Estimated by a model fitted to DFT

PtGe(001) (Pnma)/MnIr(110) (P4/mmm) by ML-predicted r²SCAN+rVV10 => work of separation 3.33 J/m²
RbSmSe2(10-14) (R-3m)/RbSmO2(10-14) (R-3m) by ML-predicted r²SCAN+rVV10 => work of separation 0.62 J/m²
LaOF(001) (P4/nmm)/Al2O3(100) (C2/m) by ML-predicted r²SCAN+rVV10 => work of separation 0.88 J/m²
P213 PtAl(111) on Fm-3m Rb2Te(111) by ML-predicted r²SCAN+rVV10 (remark: this method failed a lab check: work of separation) => work of separation 0.69 J/m²
Ti2C(110) (Fd-3m)/LaNi2(110) (Fd-3m) by ML-predicted r²SCAN+rVV10 => work of separation 3.61 J/m²
P4/nmm LaCuOS(102) on Fm-3m CaO(100) by ML-predicted r²SCAN+rVV10 => work of separation 0.69 J/m²
YP(100) (Fm-3m)/SrPd5(0001) (P6/mmm) by ML-predicted r²SCAN+rVV10 => work of separation 2.53 J/m²
NbRu(101) (P4/mmm)/LaBi(100) (Fm-3m) by ML-predicted r²SCAN+rVV10 => work of separation 2.23 J/m²
TbHg(100) (Pm-3m)/MgIn2S4(100) (Fd-3m) by ML-predicted r²SCAN+rVV10 (remark: this method failed a lab check: work of separation) => work of separation 3.23 J/m²
TaTe2(20-1) (C2/m)/Bi3Se4(0001) (R-3m) by ML-predicted r²SCAN+rVV10 => work of separation 0.26 J/m²
Co2Al9(101) (P2_1/c)/Hf(0001) (P6_3/mmc) by ML-predicted r²SCAN+rVV10 => work of separation 3.97 J/m²
NiF2(100) (P4_2/mnm)/MgTa2O6(100) (P4_2/mnm) by ML-predicted r²SCAN+rVV10 => work of separation 2.34 J/m²
Pt2Si(100) (I4/mmm)/NiSi(111) (Pnma) by ML-predicted r²SCAN+rVV10 => work of separation 3.06 J/m²
Os(10-11) (P6_3/mmc)/MnPt(101) (P4/mmm) by ML-predicted r²SCAN+rVV10 => work of separation 4.83 J/m²
AgAlTe2(101) (I-42d)/YF3(010) (Pnma) by ML-predicted r²SCAN+rVV10 => work of separation 0.68 J/m²
Cu(100) (Fm-3m)/Cu2ZnSnS4(100) (I-4) by ML-predicted r²SCAN+rVV10 (remark: this method failed a lab check: work of separation) => work of separation 1.62 J/m²
P63/mmc NiAs(10-10) on I4/m Nb5Te4(110) by ML-predicted r²SCAN+rVV10 => work of separation 0.89 J/m²
I4/m Ti5Te4(100) on Fm-3m Rb2PbCl6(110) by ML-predicted r²SCAN+rVV10 (remark: this method failed a lab check: work of separation) => work of separation 1.36 J/m²
Ir3Ge7(100) (Im-3m)/BaO2(001) (I4/mmm) by ML-predicted r²SCAN+rVV10 (remark: this method failed a lab check: work of separation) => work of separation 1.25 J/m²
Zr3Al3C5(0001) (P6_3/mmc)/ZrTe3(001) (P2_1/m) by ML-predicted r²SCAN+rVV10 => work of separation 1.63 J/m²
Ag(100) (Fm-3m)/AgAlTe2(110) (I-42d) by ML-predicted r²SCAN+rVV10 (remark: this method failed a lab check: work of separation) => work of separation 0.93 J/m²
LaInO3(100) (Pnma)/SrZnO2(001) (Pnma) by ML-predicted r²SCAN+rVV10 => work of separation 1.99 J/m²
Nb(111) (Im-3m)/ScGe2(021) (Cmcm) by ML-predicted r²SCAN+rVV10 => work of separation 3.78 J/m²
PtSn2(110) (Fm-3m)/NbB(001) (Cmcm) by ML-predicted r²SCAN+rVV10 => work of separation 2.63 J/m²